Rough figures, taken from calculations and perturbed at random

[approximate HSE06] α-quartz SiO2, N_O-Cu_i pair: ε(+2/+1) − E_V = 0.3 eV
[approximate HSE06] diamond-cubic Ge (Fd-3m), V_Ge-F_i pair: transition level above valence band (0/-1) = -0.1 eV
[approximate HSE06] hexagonal La2O3 (P-3m1), Zr substituting for La paired with a missing O atom: location of ε(+3/+2) above the valence band edge = 4.37 eV
[approximate HSE06] β-Ga2O3, substitutional C on the O site with the In_Ga substitutional defect as its nearest neighbour: -1/-2 ionization level above the VBM = 4.03 eV
[approximate HSE06] α-Al2O3 (R-3c), complex of a H_i interstitial and an extra, interstitial oxygen atom: transition level for +1/-1 relative to the VBM = 3.63 eV
[approximate HSE06] polar orthorhombic HfO2, La replacing a Hf atom (remark: the host may rearrange around La_Hf(+1)): ε(+1/0) referenced to the valence band edge = 0.88 eV
[approximate HSE06] silicon, first-neighbour pair formed by Ge substituting for Si and N on the Si sublattice: (0/-1) level measured from the valence band maximum = 0.8 eV
[approximate HSE06] rutile GeO2, Ga substituting for Ge next to Ga at a Ge site: transition level above valence band (0/-1) = 0.87 eV
[approximate HSE06] monoclinic ZrO2, Ge at a Zr site paired with Hf in place of one Zr atom: (+1/0) level measured from the valence band maximum = 0.27 eV
[approximate HSE06] 4H-SiC, Ga_Si substitution: ε(0/-1) above the valence band maximum = -0.55 eV
[approximate HSE06] 2H-MoS2 (P63/mmc), Cl on the S site next to F at a S site: 0/-1 level, VBM-referenced = 1.62 eV
[approximate HSE06] HfZrO4 (Pc), complex of the N-on-O substitution and substitutional Y on the Zr site at nearest-neighbour separation, an ordered alloy: thermodynamic charge transition level (+1/0) from the valence band = 1.53 eV
[approximate HSE06] zinc-blende GaAs, Te on the As sublattice next to an empty Ga lattice site: ε(0/-1) above the valence band maximum = 0.84 eV
[approximate HSE06] cubic ZnSe, Al on Zn's site next to Al on Zn's site (remark: at or just beyond a band edge in HSE06): transition level above valence band (+2/0) = 2.07 eV
[approximate HSE06] zircon (ZrSiO4), Al_Si-H_i pair: transition level above valence band (0/-2) = 4.59 eV
[approximate HSE06] hexagonal GaN, P at a site normally held by N and one Ca atom in place of a host Ga atom side by side (remark: Ca_Ga–P_N can rearrange into a lower defect): +1/0 level relative to the VBM = 1.31 eV